P in Al at 750 K | ML-DFT (r2SCAN) | free energy of segregation to grain boundaries: -0.57 eV
B in Ni at 450 K | ML-DFT (r2SCAN) | free energy of segregation to grain boundaries: -1.63 eV
Cu(As) alloy at 450 K | ML-DFT (r2SCAN) | free energy of segregation to grain boundaries: -0.63 eV
Ag(Mn) alloy at 700 K | ML-DFT (r2SCAN) | free energy of segregation to grain boundaries: -0.01 eV